Estimates, from a fitted model

# ML-estimated volume per atom [Å³/atom]; ML-estimated formation enthalpy [eV/atom]; ML-estimated shear modulus μ [GPa]; ML-estimated Debye θ [K]
PtI2 is 32, -0.16, 10, 120
Ga₃Pt₁₀I₃O₁₃ is 15.6, -0.8, 40, 248
Nb2Ge0.8P0.2C is 13.9, -0.65, 110, 478
La₂S₂.₉₇Se₀.₀₃ is 25, -2.5, 34, 297
Pb₀.₂₂Sn₀.₇₈Se is 27, -0.44, 22, 195
orthorhombic Rb₅SiP₃ (Pnma) is 33, -0.56, 8, 170
tetragonal Sr₂Nd₂Ti₂Cu₂S₁₀.₅Te₀.₅ (P4/mmm) is 21, -1.7, 33, 305
MnTl₆Se₄ is 28, -0.44, 11, 114
CoCr₄CsF₃O₆ is 13.1, -2.4, 48, 413
CsBeGeAs2 is 25, -0.40, 22, 231
Ba₂CaSc₂O₆ is 15.4, -3.5, 59, 417
monoclinic ZnH₅C₅I₇O₂ (P2₁/c) is 23, -0.27, 4.9, 133
Na₃NbHOF₇ is 12.8, -2.9, 19, 337
F₃Pt is 13.1, -1.2, 16, 204
CuDy2O16Tl8 is 13.9, -1.4, 42, 271
orthorhombic AgIr₃ (Imm2) is 14.7, 0.18, 130, 325
rhodium(III) phosphate is 11.4, -1.8, 60, 485
Ca₃EuF₂₁Pb₃ is 16.3, -3.0, 15, 224
Ba₂NaHo₃S₅ is 25, -2.1, 31, 251
RbLiZnP2O7 is 13.8, -2.5, 24, 379
Tl₂Ge₂O₅ is 17.5, -1.5, 18, 220
FeH₄HfAsO₄ is 11.1, -1.5, 27, 340
BaNiAs₄O₁₂ is 13.5, -1.7, 36, 374
SrCoPO5 (Pnma) is 12.3, -2.6, 46, 451